Estimates for ideal, clean interfaces

1. PdGe(101)/PtSi(101) stack: ML-estimated r²SCAN+rVV10 work of interfacial separation 3.2 J/m^2
2. Ti2C(110)/ZrRu(110) stack: ML-estimated r²SCAN+rVV10 work of interfacial separation 3.5 J/m^2
3. TiAl(101) on C(110) (diamond structure): ML-estimated r²SCAN+rVV10 (remark: this method failed its lab check) work of separation (WoS) 4.8 J/m^2
4. I4/mcm Ta2B(001) on Fm-3m LiCl(100): ML-estimated r²SCAN+rVV10 (remark: this method failed a lab check: work of separation) work of interfacial separation 0.4 J/m^2
5. I4/mmm NbPd3(001) on P6/mmm TaB2(0001): ML-estimated r²SCAN+rVV10 work of interfacial separation 5.4 J/m^2
6. Pt2Ge(10-10)/Be(10-10) stack: ML-estimated r²SCAN+rVV10 work of interfacial separation 4.1 J/m^2
7. PbTe(100)/InGaO3(10-12) stack: ML-estimated r²SCAN+rVV10 work of interfacial separation 0.7 J/m^2
8. BaSnO3(110)/RbAu(110) stack: ML-estimated r²SCAN+rVV10 work of interfacial separation 1.1 J/m^2
9. YScO3(100)/Ga2Te5(101) stack: ML-estimated r²SCAN+rVV10 work of interfacial separation 0.9 J/m^2
10. Cu3Al(100)/Mo(110) stack: ML-estimated r²SCAN+rVV10 work of interfacial separation 4.1 J/m^2
11. CuS(0001)/PrHg(110) stack: ML-estimated r²SCAN+rVV10 work of interfacial separation 2.5 J/m^2
12. rock salt-structured SrO(001) covered by Ce(001): ML-estimated r²SCAN+rVV10 (remark: this method failed a lab check: a work of adhesion's change between two substrates) work of separation (WoS) 1.1 J/m^2
13. RbO(011)/tetragonal GeO2(100) stack: ML-estimated r²SCAN+rVV10 work of interfacial separation 0.6 J/m^2
14. TbMg(111)/Ge(111) stack: ML-estimated r²SCAN+rVV10 (remark: this method failed a lab check: work of separation) work of interfacial separation 2.5 J/m^2
15. Fm-3m Ir(100) on Fm-3m YB12(111): ML-estimated r²SCAN+rVV10 work of interfacial separation 5.8 J/m^2
16. Pm-3m ThRh3(111) on R-3c AlF3(0001): ML-estimated r²SCAN+rVV10 (remark: this method failed a lab check: work of separation) work of interfacial separation 1.3 J/m^2
17. Fm-3m GeTe(100) on R-3c LaAlO3(11-20): ML-estimated r²SCAN+rVV10 work of interfacial separation 0.6 J/m^2
18. Nb4AlC3(0001)/TiO2(112) [I41/amd] stack: ML-estimated r²SCAN+rVV10 (remark: this method failed a lab check: work of separation) work of interfacial separation 2.2 J/m^2
19. P63/mmc Ho(10-10) on R-3c Zr3O(10-11): ML-estimated r²SCAN+rVV10 work of interfacial separation 3.1 J/m^2
20. ScPt(111)/RuB2(100) stack: ML-estimated r²SCAN+rVV10 work of interfacial separation 3.7 J/m^2
21. P63/mmc Co(0001) on Im-3m V(100): ML-estimated r²SCAN+rVV10 work of interfacial separation 4.5 J/m^2
22. HoTe(100)/SrRuO3(010) stack: ML-estimated r²SCAN+rVV10 work of interfacial separation 3.4 J/m^2
23. Fm-3m Al(100) on P4/mbm KAlF4(001): ML-estimated r²SCAN+rVV10 (remark: this method failed a lab check: work of separation) work of interfacial separation 0.2 J/m^2
24. TiGe2(010)/Ag5SbS4(110) stack: ML-estimated r²SCAN+rVV10 (remark: this method failed a lab check: work of separation) work of interfacial separation 1.2 J/m^2